# Learned estimates of DFT results for real and hypothetical materials

With ML-r2SCAN+rVV10 with HSE06 band edges, we obtain for a KH(100)/InGaO3(11-20) junction a valence-band offset (KH minus InGaO3) of 0.28 eV.